Estimated by a model fitted to DFT

surrogate HSE06 predicts that S on O's site next to interstitial vanadium (V, which isn't a vacancy) in ZrSiO4 [I41/amd] has a binding energy (positive if they attract) (S_O(+2) + vanadium_i(+3) → S_O–vanadium_i(+5)) of -1.35 eV.
ML-estimated HSE06 predicts that the Cl_C-F_C complex in 4H-silicon carbide has a binding energy (positive if they attract) (Cl_C(+3) + F_C(+1) → Cl_C–F_C(+4)) of -0.14 eV.
ML-estimated HSE06 gives the Si_Al-C_i complex in cubic aluminum arsenide a binding energy (positive if they attract) (Si_Al(+1) + C_i(-1) → Si_Al–C_i(0)) of 0.9 eV.
ML-predicted HSE06 predicts that the Nb_Mg-Sc_Mg complex in B1 magnesia has a binding energy (positive if they attract) (between neutral defects) of 0.55 eV.
estimated HSE06 predicts that the N_O-Sn_Hf complex in HfO2 (hafnia) [Pca21, no. 29] has a binding energy (positive if they attract) (N_O(-1) + Sn_Hf(0) → N_O–Sn_Hf(-1)) of 0.34 eV.
ML-estimated HSE06 gives Sc on Y's site next to interstitial Cu in cubic Y2O3 [Ia-3] a binding energy (positive if they attract) (Sc_Y(0) + Cu_i(+1) → Sc_Y–Cu_i(+1)) of 0.31 eV.
ML-estimated HSE06 gives the Sc_Sn-Sc_Sn complex in rutile stannic oxide a binding energy (positive if they attract) (Sc_Sn(0) + Sc_Sn(+1) → Sc_Sn–Sc_Sn(+1)) of 1.3 eV.
estimated HSE06 gives the Al_Ga-Si_As complex in zinc-blende gallium(III) arsenide [F-43m, no. 216] a binding energy (positive if they attract) (Al_Ga(0) + Si_As(-1) + h⁺ → Al_Ga–Si_As(0)) of -0.09 eV.
ML-predicted HSE06 predicts that Se on N's site next to interstitial Ga in wurtzite GaN [P63mc] has a binding energy (positive if they attract) (between neutral defects) of -0.15 eV.
estimated HSE06 gives the As_Te-C_Te complex in sphalerite zinc telluride a binding energy (positive if they attract) (Fermi level at the valence band's top) of 0.76 eV.
estimated HSE06 gives the Br_O-Te_O complex in theta-aluminum oxide a binding energy (positive if they attract) (Br_O(+1) + Te_O(+1) → Br_O–Te_O(+2)) of 0.14 eV.
estimated HSE06 predicts that the In_Be-La_Be complex in bromellite (beryllia) has a binding energy (positive if they attract) (In_Be(-1) + La_Be(-1) → In_Be–La_Be(-2)) of 1.05 eV.
estimated HSE06 predicts that the S_O-Sr_Zn complex in wurtzite zinc(II) oxide has a binding energy (positive if they attract) (Fermi level at the conduction band's bottom) of -0.29 eV.
ML-HSE06 gives Br on O's site next to Mg on Si's site in α-quartz SiO2 [P3221] a binding energy (positive if they attract) (Br_O(+1) + Mg_Si(0) → Br_O–Mg_Si(+1)) of 3.24 eV.
surrogate HSE06 predicts that the Ge_Si-Ni_i complex in diamond cubic silicon [Fd-3m, no. 227] has a binding energy (positive if they attract) (Ge_Si(0) + Ni_i(0) → Ge_Si–Ni_i(0)) of -0.07 eV.
ML-predicted HSE06 gives the La_Si-Si_i complex in sinoite (disilicon dinitride oxide) a binding energy (positive if they attract) (La_Si(-1) + Si_i(+1) → La_Si–Si_i(0)) of 1.63 eV.
estimated HSE06 gives S on C's site next to interstitial Li in C [Fd-3m] a binding energy (positive if they attract) (between neutral defects) of 2.78 eV.
ML-HSE06 gives the Mn_Al-K_i complex in w-aluminum nitride a binding energy (positive if they attract) (between neutral defects) of 4.2 eV.
ML-HSE06 gives the H_i-Li_i complex in monoclinic zirconium dioxide [P21/c, no. 14] a binding energy (positive if they attract) (Fermi level at the host's own trapped hole's level) of -0.04 eV.
ML-HSE06 gives the Cu_i-H_i complex in cubic scandia [Ia-3, no. 206] a binding energy (positive if they attract) (Cu_i(+1) + H_i(+1) → Cu_i–H_i(+2)) of 0 eV.
ML-predicted HSE06 gives the Sc_B-Be_i complex in h-boron nitride a binding energy (positive if they attract) (Sc_B(0) + Be_i(0) → Sc_B–Be_i(0)) of 1.34 eV.
ML-estimated HSE06 gives the As_Ti-N_O complex in rutile titania [P42/mnm, no. 136] a binding energy (positive if they attract) (Fermi level at the host's own trapped hole's level) of -0.01 eV.
ML-predicted HSE06 predicts that the La_Hf-Sn_Si complex in zircon-type hafnium orthosilicate has a binding energy (positive if they attract) (La_Hf(-1) + Sn_Si(-2) → La_Hf–Sn_Si(-3)) of -0.36 eV.
surrogate HSE06 predicts that the Cl_S-Be_i complex in tungstenite (tungsten disulphide) [P63/mmc, no. 194] has a binding energy (positive if they attract) (Fermi level at the valence band's top) of -1.52 eV.
estimated HSE06 predicts that the P_O-Zn_i complex in InGaZnO4 (IGZO) [P2/m, no. 10] (an ordered alloy) has a binding energy (positive if they attract) (P_O(+3) + Zn_i(+2) → P_O–Zn_i(+5)) of -1.23 eV.
estimated HSE06 gives the C_O-Ti_La complex in rhombohedral perovskite LAO a binding energy (positive if they attract) (between neutral defects) of 1.47 eV.
estimated HSE06 gives the F_O-Ga_Ge complex in α-quartz germania a binding energy (positive if they attract) (between neutral defects) of 5.02 eV.
ML-predicted HSE06 gives the V_P-Fe_i complex in cubic gallium(III) phosphide a binding energy (positive if they attract) (v_P(-2) + Fe_i(0) → v_P–Fe_i(-2)) of 1.68 eV.
ML-HSE06 predicts that the Si_In-Co_i complex in CuAu-type InGaAs2 (an ordered alloy) has a binding energy (positive if they attract) (Fermi level at mid-gap) of -0.31 eV.
ML-HSE06 predicts that the Na_Mo-Cu_i complex in 2H-molybdenum disulphide [P63/mmc, no. 194] has a binding energy (positive if they attract) (Na_Mo(-1) + Cu_i(+1) → Na_Mo–Cu_i(0)) of 1.02 eV.
ML-predicted HSE06 predicts that P on Ge's site next to Ti on Ge's site in diamond-cubic Ge [Fd-3m] has a binding energy (positive if they attract) (P_Ge(+1) + Ti_Ge(0) → P_Ge–Ti_Ge(+1)) of 0.24 eV.
ML-predicted HSE06 gives Ga-site Be next to vanadium in an interstitial position in beta-gallium(III) oxide a binding energy (positive if they attract) (Fermi level at the conduction band's bottom) of 0.84 eV.